InAsP (25% P)/In$_{0.8125}$Al$_{0.1875}$As$_{0.875}$P$_{0.125}$ heterojunction (substrate: InP(001)) | ML-HSE06 + spin-orbit coupling (remark: this method failed a lab check) | conduction band lineup (second layer measured from the first layer): 0.20 eV
GaSb/InGaAs (75% In) heterojunction (substrate: In$_{0.75}$Ga$_{0.25}$As(001)) | ML-HSE06 + spin-orbit coupling (remark: this method failed a lab check) | conduction band lineup (second layer measured from the first layer): -0.97 eV
Zn$_{0.25}$Cd$_{0.75}$S$_{0.8125}$Se$_{0.1875}$/InAlAs (56.25% In) heterojunction (substrate: InP(001)) | ML-HSE06 + spin-orbit coupling (remark: this method failed a lab check) | conduction band lineup (second layer measured from the first layer): 0.30 eV
InGaAs (43.75% In)/In$_{0.6875}$Al$_{0.3125}$As$_{0.75}$Sb$_{0.25}$ heterojunction (substrate: InP(001)) | ML-HSE06 + spin-orbit coupling (remark: this method failed a lab check) | conduction band lineup (second layer measured from the first layer): 0.31 eV
In$_{0.875}$Ga$_{0.125}$As$_{0.875}$P$_{0.125}$/In$_{0.125}$Ga$_{0.875}$As$_{0.4375}$Sb$_{0.5625}$ heterojunction (substrate: In$_{0.125}$Al$_{0.875}$Sb(001)) | ML-HSE06 + spin-orbit coupling (remark: this method failed a lab check) | conduction band lineup (second layer measured from the first layer): 0.34 eV
GaSb/In$_{0.8125}$Ga$_{0.1875}$As$_{0.5}$Sb$_{0.5}$ heterojunction (substrate: AlSb(001)) | ML-HSE06 + spin-orbit coupling (remark: this method failed a lab check) | conduction band lineup (second layer measured from the first layer): -0.56 eV
InGaAs (93.75% In)/InGaP (81.25% In) heterojunction (substrate: In$_{0.6875}$Ga$_{0.3125}$As(001)) | ML-HSE06 + spin-orbit coupling (remark: this method failed a lab check) | conduction band lineup (second layer measured from the first layer): 0.51 eV
Al0.375Ga0.625As0.6875P0.3125/Al0.9375Ga0.0625As on GaAs(001) | ML-HSE06 + spin-orbit coupling (remark: this method failed a lab check) | conduction band lineup (second layer measured from the first layer): -0.15 eV
SiGe (75% Ge)/SiSn (6.25% Sn) heterojunction (substrate: Ge(110)) | ML-HSE06 + spin-orbit coupling (remark: this method failed a lab check) | conduction band lineup (second layer measured from the first layer): -0.36 eV
In$_{0.25}$Ga$_{0.75}$As$_{0.75}$Sb$_{0.25}$/InGaAs (68.75% In) heterojunction (substrate: GaSb(001)) | ML-HSE06 + spin-orbit coupling (remark: this method failed a lab check) | conduction band lineup (second layer measured from the first layer): -0.17 eV
In$_{0.25}$Ga$_{0.75}$As$_{0.3125}$Sb$_{0.6875}$/InAlAs (87.5% In) heterojunction (substrate: InP(001)) | ML-HSE06 + spin-orbit coupling (remark: this method failed a lab check) | conduction band lineup (second layer measured from the first layer): -0.47 eV
GaAs0.0625P0.3125Sb0.625/In0.5625Al0.4375As on In0.375Al0.625As(001) | ML-HSE06 + spin-orbit coupling (remark: this method failed a lab check) | conduction band lineup (second layer measured from the first layer): -0.30 eV
Al0.0625Ga0.9375As0.5625Sb0.4375/GaAs on In0.25Al0.75As(001) | ML-HSE06 + spin-orbit coupling (remark: this method failed a lab check) | conduction band lineup (second layer measured from the first layer): -0.23 eV
CdS$_{0.25}$Se$_{0.0625}$Te$_{0.6875}$/Hg$_{0.3125}$Mg$_{0.6875}$Se$_{0.3125}$Te$_{0.6875}$ heterojunction (substrate: Hg$_{0.1875}$Zn$_{0.25}$Cd$_{0.4375}$Mg$_{0.125}$Te(001)) | ML-HSE06 + spin-orbit coupling (remark: this method failed a lab check) | conduction band lineup (second layer measured from the first layer): 0.22 eV
GaAsSb (50% Sb)/Al$_{0.25}$Ga$_{0.75}$As$_{0.625}$Sb$_{0.375}$ heterojunction (substrate: GaAs(110)) | ML-HSE06 + spin-orbit coupling (remark: this method failed a lab check) | conduction band lineup (second layer measured from the first layer): 0.13 eV
In0.25Al0.75As0.1875P0.8125/GaAs0.8125P0.125Sb0.0625 on GaAs(001) | ML-HSE06 + spin-orbit coupling (remark: this method failed a lab check) | conduction band lineup (second layer measured from the first layer): 0.05 eV
CdSe/SiGe (68.75% Ge) heterojunction (substrate: Ge(110)) | ML-HSE06 + spin-orbit coupling (remark: this method failed a lab check) | conduction band lineup (second layer measured from the first layer): 0.50 eV
InGaAs (93.75% In)/AlAsSb (75% Sb) heterojunction (substrate: InAs(110)) | ML-HSE06 + spin-orbit coupling (remark: this method failed a lab check) | conduction band lineup (second layer measured from the first layer): 1.34 eV
MgSSe (6.25% Se)/AlAsSb (43.75% Sb) heterojunction (substrate: Ge(110)) | ML-HSE06 + spin-orbit coupling (remark: this method failed a lab check) | conduction band lineup (second layer measured from the first layer): -0.34 eV
Zn0.4375Mg0.5625S0.6875Te0.3125/In0.25Al0.3125Ga0.4375As0.25Sb0.75 on InAs0.6875P0.3125(001) | ML-HSE06 + spin-orbit coupling (remark: this method failed a lab check) | conduction band lineup (second layer measured from the first layer): -0.08 eV
GaAsSb (43.75% Sb)/InAsP (56.25% P) heterojunction (substrate: InP(001)) | ML-HSE06 + spin-orbit coupling (remark: this method failed a lab check) | conduction band lineup (second layer measured from the first layer): -0.31 eV
AlP/In$_{0.1875}$Al$_{0.8125}$As$_{0.6875}$Sb$_{0.3125}$ heterojunction (substrate: GaSb(001)) | ML-HSE06 + spin-orbit coupling (remark: this method failed a lab check) | conduction band lineup (second layer measured from the first layer): 0.63 eV
InP/In$_{0.0625}$Al$_{0.9375}$As$_{0.5625}$Sb$_{0.4375}$ heterojunction (substrate: GaP$_{0.9375}$Sb$_{0.0625}$(001)) | ML-HSE06 + spin-orbit coupling (remark: this method failed a lab check) | conduction band lineup (second layer measured from the first layer): 0.00 eV
In0.25Al0.1875Ga0.5625As/Al0.1875Ga0.8125As0.625P0.375 on In0.5Al0.5P(001) | ML-HSE06 + spin-orbit coupling (remark: this method failed a lab check) | conduction band lineup (second layer measured from the first layer): 0.31 eV